Machine-learning estimates, not calculations

Formula & Method & Work of separation [J/m²] \\
\hline
cubic LaMg(111) grown on D8m pentatungsten trisilicide (101) & ML-predicted r2SCAN+rVV10 & 3 \\
cubic HoTl(110) grown on rhombohedral arsenic(0001) & ML-predicted r2SCAN+rVV10 & 1.3 \\